Machine-learning estimates, not calculations

crystal  functional  remark  ideal work of separation [J m⁻²]
LiTaO3(10−10)/Zr(0001) interface  surrogate r2SCAN+rVV10  this method failed a lab check: a work of adhesion's change between two substrates  2.3
Ta3B2(110)/HgPo(100)  surrogate r2SCAN+rVV10  -  2.8
P4/mmm NbIr(101) on I-42d AgInSe2(110)  surrogate r2SCAN+rVV10  this method failed a lab check: work of separation  2.1
Ca(100)/LaGa2(10-11)  surrogate r2SCAN+rVV10  -  1.5
Ti(0001)/BaO2H2(001)  surrogate r2SCAN+rVV10  this method failed a lab check: work of separation  1.4
Al(100)/XeF2(101)  surrogate r2SCAN+rVV10  this method failed a lab check: work of separation  3.4
P63/mmc Sr(0001) on Pm-3m CoAl(110)  surrogate r2SCAN+rVV10  -  2.1
Ta2Si(101)/CuAu(101) interface  surrogate r2SCAN+rVV10  this method has passed no lab check, and failed one on pairs that react  3.3
Cu2HgSiTe4(110)/Cu2CdGeTe4(110)  surrogate r2SCAN+rVV10  -  1.1
MgO(001)/Al3Sc(111) interface  surrogate r2SCAN+rVV10  this method failed a lab check: a work of adhesion's change between two substrates  0.7
TaN(10-11) (P-6m2)/TiO2(101) (I41/amd)  surrogate r2SCAN+rVV10  this method failed a lab check: work of separation  2.8
Cu2SnTe3(010)/Ti5Si4(100)  surrogate r2SCAN+rVV10  -  2
CuAu3(100)/PbS(100)  surrogate r2SCAN+rVV10  this method failed a lab check: work of separation  1.2
Ta5Si3(211)/YOF(0001)  surrogate r2SCAN+rVV10  this method failed a lab check: work of separation  0.8
Mo3Ge(100)/Pd(111)  surrogate r2SCAN+rVV10  -  4.3
Ru5Si3(010)/Pd7Se4(110)  surrogate r2SCAN+rVV10  -  3.3